Rough figures, taken from calculations and perturbed at random.

Turning to the MgIr2/GaN(10-10) contact (remark: this method failed its lab check), the approximate r2SCAN with HSE06 band edges Schottky barrier height for electrons amounts to 1.72 eV.
Approximate r2SCAN with hybrid band edges puts the conduction-band offset ΔE_c (Y2O3 relative to MoSe2) for an a-Y2O3/MoSe2 monolayer gate stack (remark: a learned potential made the glass; this method failed its lab check) at 3.2 eV.
In this work, the Schottky barrier height for electrons for the CaF2-type NiSi2(110)/tetragonal CuBSe2(101) contact (remark: this method failed a lab check: a barrier's change between two metals on one substrate) at the approximate r2SCAN+rVV10 with HSE06 band edges level is 1.55 eV.
The Schottky barrier height for electrons for the PtGe2/Ge(110) contact, according to approximate r2SCAN with HSE06 band edges, is about 0.82 eV.
